Values estimated by a neural network for known or invented materials:

compound, symmetry, theory, mass per unit volume [g/cc]
CsBaSrH3S, P4/nmm, ML-HSEsol, 3.7